Machine-learning estimates, not calculations

When α-Ti3AlC2(0001) deposited on hexagonal TaSi2(0001) is calculated with ML-estimated r²SCAN+rVV10, the work of separation W_sep is 4.68 J/m^2.
We ran ML-estimated r²SCAN+rVV10 on cubic BaF2(111) deposited on orthorhombic RbO(011) and found that its work of separation W_sep is 0.23 J/m^2.
We ran ML-estimated r²SCAN+rVV10 on cubic ScSe(100) deposited on cubic LuS(100) and found that its work of separation W_sep is 1.32 J/m^2.
We ran ML-estimated r²SCAN+rVV10 on orthorhombic NbB(010) deposited on zircon-type TbVO4(110) (remark: this method failed a lab check: work of separation) and found that its work of separation W_sep is 2.33 J/m^2.
When hexagonal MnBi(10-10) deposited on hexagonal Sc2O2S(0001) is calculated with ML-estimated r²SCAN+rVV10 (remark: this method failed a lab check: work of separation), the work of separation W_sep is 0.25 J/m^2.
We ran ML-estimated r²SCAN+rVV10 on fcc Cu(100) deposited on orthorhombic LaAsTe(001) (remark: this method failed a lab check: work of separation) and found that its work of separation W_sep is 1.49 J/m^2.
We ran ML-estimated r²SCAN+rVV10 on Pm-3m Sc3InN(110) on F-43m SiC(100) (remark: this method failed a lab check: work of separation) and found that its work of separation W_sep is 4.07 J/m^2.
When cubic ZnS(100) deposited on tetragonal WO3(001) is calculated with ML-estimated r²SCAN+rVV10, the work of separation W_sep is 1.04 J/m^2.
When rhombohedral NdAlO3(11-20) deposited on cubic Cu3TaS4(110) is calculated with ML-estimated r²SCAN+rVV10, the work of separation W_sep is 1.13 J/m^2.
When bcc Mo(110) deposited on fluorite CaF2(111) is calculated with ML-estimated r²SCAN+rVV10 (remark: this method failed a lab check: work of separation), the work of separation W_sep is 0.54 J/m^2.
When TiSi2(010) (Cmcm) deposited on L21 Co2MnAl(100) is calculated with ML-estimated r²SCAN+rVV10, the work of separation W_sep is 4.13 J/m^2.
When bcc Na(110) deposited on fcc Au(111) is calculated with ML-estimated r²SCAN+rVV10, the work of separation W_sep is 1.67 J/m^2.
We ran ML-estimated r²SCAN+rVV10 on fcc Al(100) deposited on orthorhombic TiSi(210) and found that its work of separation W_sep is 2.18 J/m^2.
We ran ML-estimated r²SCAN+rVV10 on fcc Pt(100) deposited on hexagonal Tc(10-11) and found that its work of separation W_sep is 5.64 J/m^2.
When P21/m HfS3(001) on F-43m ZnSe(110) is calculated with ML-estimated r²SCAN+rVV10, the work of separation W_sep is 0.22 J/m^2.
When La(001) on ZnTiO3(10−14) (ilmenite structure) is calculated with ML-estimated r²SCAN+rVV10 (remark: this method failed a lab check: a work of adhesion's change between two substrates), the work of separation W_sep is 2.03 J/m^2.